Estimates for ideal, clean interfaces

| formula | method | remark | work of interfacial separation [J m⁻²] |
|---|---|---|---|
| Pt₂Te₃(0001) (R3̄m) grown on silver copper sulfide (001) (Cmcm) | surrogate r2SCAN+rVV10 | this method failed a lab check: work of separation | 0.58 |